| Compound | Space group | Functional | Static refractive index n(0) |
|---|---|---|---|
| NaNdSe$_2$ | #166 | ML-r2SCAN+rVV10 shifted to the HSE06 gap | 2.39 |
| Cs$_2$Ac$_5$Gd$_5$O$_{16}$ | #127 | ML-r2SCAN shifted to the HSE06 gap | 1.94 |
| La$_3$AsTe$_3$ | #12 | ML-r2SCAN+rVV10 shifted to the HSE06 gap | 3.03 |
| C$_{10}$H$_{12}$Br$_4$O$_5$S$_2$Zn | #15 | ML-r2SCAN+rVV10 shifted to the HSE06 gap | 1.80 |
| LiZnMoF$_6$ | #149 | ML-r2SCAN+U shifted to the HSE06 gap | 1.566 |
| Ba5CaLa2Fe4O15 | Cc | ML-r2SCAN+U shifted to the HSE06 gap | 1.99 |
| K$_2$CdPtO$_4$ | #10 | ML-r2SCAN shifted to the HSE06 gap | 2.13 |
| Ca4Zr4O11 | Pm | ML-r2SCAN shifted to the HSE06 gap | 2.37 |
| water | #20 | ML-r2SCAN+rVV10 shifted to the HSE06 gap | 1.439 |
| CaMn$_2$(PO$_4$)$_2$ | #15 | ML-r2SCAN+U shifted to the HSE06 gap | 1.68 |
| Fr4HgSb2 | R-3m | ML-r2SCAN+rVV10 shifted to the HSE06 gap | 2.49 |
| Be$_2$NOF$_5$ | #143 | ML-r2SCAN+rVV10 shifted to the HSE06 gap | 1.450 |
| Nd2Cd(SO4)2(SeO3)2 | C2/c | ML-r2SCAN+U shifted to the HSE06 gap | 1.76 |
| Ho(SH)S | #80 | ML-r2SCAN+rVV10 shifted to the HSE06 gap | 2.34 |
| CaPaAu2S5O5 | P-1 | ML-r2SCAN shifted to the HSE06 gap | 2.38 |
| Bi$_4$NSe$_3$Cl$_3$ | #186 | ML-r2SCAN shifted to the HSE06 gap | 2.92 |
| CsAg2CdCl5 | Immm | ML-r2SCAN+rVV10 shifted to the HSE06 gap | 1.85 |
| Cu2GaInSe2S2 | C2 | ML-r2SCAN shifted to the HSE06 gap | 2.76 |
| C$_{10}$H$_{17}$N$_3$RhS$_2$ | #2 | ML-r2SCAN+rVV10 shifted to the HSE06 gap | 1.91 |
| C$_{10}$H$_{13}$Cl$_3$O$_2$Re | #2 | ML-r2SCAN+rVV10 shifted to the HSE06 gap | 1.81 |
| LaNCl | #12 | ML-r2SCAN+rVV10 shifted to the HSE06 gap | 2.35 |
| Bi$_2$HgS$_4$ | #12 | ML-r2SCAN+rVV10 shifted to the HSE06 gap | 3.13 |
| FeGe$_4$H$_{14}$C$_4$NO$_2$ | #143 | ML-r2SCAN shifted to the HSE06 gap | 1.89 |
| K$_3$SrRh$_2$O$_9$ | #8 | ML-r2SCAN shifted to the HSE06 gap | 2.60 |
| orthorhombic S2H4AlCl4Rh | Pna21 | ML-r2SCAN+rVV10 shifted to the HSE06 gap | 1.89 |
| Rb$_4$Na$_2$NbAl$_2$Br$_{15}$ | #2 | ML-r2SCAN+rVV10 shifted to the HSE06 gap | 1.80 |
| CoNbF$_6$ | #15 | ML-r2SCAN+U shifted to the HSE06 gap | 1.575 |
| Ca5Ga6O14 | Cmc21 | ML-r2SCAN shifted to the HSE06 gap | 1.74 |
| Se3CCl8 | P-1 | ML-r2SCAN+rVV10 shifted to the HSE06 gap | 2.13 |
| GaTe5As3 | P-4m2 | ML-r2SCAN shifted to the HSE06 gap | 5.14 |
| C22H36MnF6O12 | P-1 | ML-r2SCAN+rVV10 shifted to the HSE06 gap | 1.565 |
| CdIn$_2$F$_4$ | #139 | ML-r2SCAN shifted to the HSE06 gap | 2.10 |